All results below come from a machine-learned surrogate that estimates what the named method would give; none is a calculation or measurement. Some random noise has been added.

The entry for Cu(111) deposited over 2.6e14 atoms/cm² of F on trigonal boria-type B2O3(01-11) (remark: this method failed a lab check: a work of adhesion's change between two substrates) records the ML-r2SCAN+rVV10 relaxed work of separation (impurity left on the energetically preferred surface) as 0.5 J/m².
In ML-r2SCAN, the interface segregation energy associated with an extra S atom between lattice sites at the NbCo2Ga/Si(001) interface (remark: an idealized interface) is -2.1 eV.
The bulk-to-interface segregation energy obtained with ML-r2SCAN for an extra Cr atom between lattice sites at the plane of contact between Y3Si5 and Ge(001) (remark: an idealized interface) is about -2.9 eV.
For reference, the ML-r2SCAN segregation energy for the Au interstitial at the interface that Si(001) forms with ScIn3 (remark: an idealized interface) is about -3.15 eV.
Our ML-r2SCAN estimate of the relaxed work of separation (impurity left on the energetically preferred surface) for a layer of In(101) on a substrate of tetragonal zirconia-type HfO2(001) with 9.3 atoms of Mn per square nanometre sandwiched between them (remark: not checked against measurements) is 0.83 J/m².
Within ML-HSE06, the binding energy of the added interstitial for the Pt_i defect held at a vacancy decorated with four In on adjacent substitutional sites in Ge (remark: all defects neutral) comes to 1.7 eV.
Modelling the Ag(111)/RuO2(101) (rutile structure) stack with B at a dose of 7.2e14 cm^-2 between the layers (remark: not checked against measurements) with ML-r2SCAN, one finds that the work of separation (relaxed separated slabs minus the joined interface, per unit area, with the impurity on its preferred side) is 0.62 J/m².
The ML-HSE06 functional places the complex binding energy (sum of the two neutral formation energies minus that of the neutral pair) for the nearest-neighbour configuration of the Fe_i defect and the Bi-on-Ge substitution in SiGe (F-43m) at about 0.08 eV.
Going by ML-HSE06, the total vacancy-dopant binding energy for the BeSbV cluster in Si (Fd-3m) (remark: all defects neutral) should be 2.9 eV.
Evaluating the interface segregation energy (lowest-energy interface site minus semiconductor bulk site) for Fe at an interstitial site located at the Si(001)/Lu5Si3 (relaxed from COD 7222809) boundary (remark: an idealized interface) with ML-r2SCAN gives about -2.3 eV.
The bulk-to-interface transfer energy (dopant energy at the best interface site minus that in the semiconductor) obtained with ML-r2SCAN for an interstitial Ru atom in the interfacial region of Y3Si5/Ge(001) (remark: an idealized interface) is -3.7 eV.
With the ML-r2SCAN functional, the minimum segregation energy (interface minus semiconductor interior, at the most favourable site) for F at an interstitial site at an interface site in the Er5Si3/Si(001) stack (remark: an idealized interface) works out to about -3.4 eV.
Using ML-HSE06, we find that the total association energy (energy released when the vacancy and all dopants come together, all species neutral) for the dopant-decorated vacancy AsSV in Si (Fd-3m) is 4.42 eV.
The defect binding energy (pair and separate parts all uncharged, positive means bound) obtained with ML-HSE06 for the first-neighbour pair formed by a substitutional Nb atom and substitutional Mg on the Ge site in Ge is about 1.8 eV.
Q: What is the ML-HSE06 defect-pair binding energy for the 1NN complex of As at a site normally held by O with N at an interstitial site in SnO2 (P42/mnm) (remark: all defects neutral)? A: 3.1 eV.
For SnO2 containing substitutional Cd on the Sn site and the In-on-Sn substitution as nearest neighbours, ML-HSE06 gives the binding energy (drop in energy from two distant neutral defects to one neutral pair) as about 0.24 eV.
